These notes report only estimates from a machine-learned model of what the named methods would give, not calculations or measurements. Some random noise has been added.

The surrogate HSE06 data give the binding energy (separated minus paired, all defects neutral) for a complex of a single Pt interstitial and the Ag_Ge substitutional defect at nearest-neighbour separation in Ge (Fd-3m) as about 1.55 eV.
Property: impurity-modified work of separation; system: the interface between RuAl(110) and Re-ended ReB2(0001) (rhenium diboride structure) containing 1.1e15 atoms/cm² of Al (remark: not checked against measurements); surrogate r2SCAN value: 3.6 J/m2.
For reference, the surrogate r2SCAN+rVV10 relaxed separation work (lower of the values for leaving the impurity on the film or on the substrate) for Bi(0001)/HfSi2(111) (C49 structure) with 1.3e15 atoms/cm² of O between film and substrate (remark: this method has passed no lab check, and failed one on pairs that react) is 0.6 J/m².
Surrogate r2SCAN+rVV10 impurity-modified work of separation for an interface holding F at 0.45 monolayer coverage between Hf(0001) and Mo-ended Mo3Si(110) (A15 structure) (remark: this method has passed no lab check, and failed one on pairs that react): 3.05 J/m².
The surrogate r2SCAN value of the segregation energy (final minus initial energy as the dopant leaves the semiconductor interior for the best interface site) for an interstitial Zn atom at the boundary between Si(111) and a film of TiB2 (remark: an idealized interface) is -1.34 eV.
This section concerns Ca(111) on Ti-ended 211 MAX-type Ti2AlC(0001) with Cl at an areal density of 5.2 nm^-2 where the two meet (remark: not checked against measurements), whose relaxed adhesion energy (work per area to split the interface, minimized over which surface keeps the impurity) in surrogate r2SCAN is about 0.99 J/m².
In the case of Ag(001) bonded to rhombohedral MoB2-type MoB2(10-14) with C at an areal density of 4.3 nm^-2 in between (remark: not checked against measurements), the work of adhesion (energy per area to part the interface into relaxed surfaces, leaving the impurity where the energy is lower) from surrogate r2SCAN is about 1.3 J/m2.
The table lists the surrogate r2SCAN segregation energy (best interface site versus semiconductor bulk, negative values favour pile-up) for an extra Zr atom between lattice sites placed at the amorphous TiO2-on-Si(001) interface (remark: an idealized interface; a learned potential made the glass) as -3.1 eV.
Property: binding energy (energy released when two neutral defects form a neutral pair); system: SnO (P4/nmm) with the Te_O substitutional defect sitting right next to an interstitial Au atom; surrogate HSE06 value: 0.1 eV.
Method: surrogate HSE06; property: defect-pair binding energy; structure: a single Ag interstitial and As substituting for O on neighbouring sites in quartz-type GeO2 (remark: all defects neutral); value: 2.89 eV.
Estimated pair binding energy (neutral charge states, negative if unbound) for a defect pair in rutile SnO2 with Ag substituting for Sn next to the O monovacancy (surrogate HSE06): 3.84 eV.
As for the interface between La(111) and anti-rutile-type Ti2N(101) containing Cl impurities at 1.1e15 cm⁻² (remark: this method has passed no lab check, and failed one on pairs that react), the interfacial work of separation (both surfaces relaxed, impurity retained by the one that binds it more strongly) with surrogate r2SCAN+rVV10 comes out at 1.16 J/m².
Checked the surrogate r2SCAN segregation energy for the PtZn (relaxed from COD 1522602)/SiGe(110) heterointerface hosting Sb substituting for Si (remark: an idealized interface) and got -0.8 eV.
The interfacial segregation energy (energy at the preferred interface site, taking the semiconductor interior as zero) obtained with surrogate r2SCAN for one Te atom in place of a host Si atom at the interface between ScSi and SiGe(110) (remark: an idealized interface) is about -3.2 eV.
Result for Co(0001) on molybdenum disilicide-type WSi2(001) with S at 11.4 atoms per nm² between them (remark: not checked against measurements), surrogate r2SCAN level, work of separation after relaxation: 0.73 J/m².
Question: For the BNV complex in Si, what is the total association energy (energy released when the vacancy and all dopants come together, all species neutral) in surrogate HSE06? Answer: 3.4 eV.
For reference, the surrogate r2SCAN segregation energy for an interface between amorphous Al0.5Ca0.5O0.91N0.23 and Si3Ge(001) containing a single Sn atom replacing Si (remark: an idealized interface; a learned potential made the glass) is 0.2 eV.
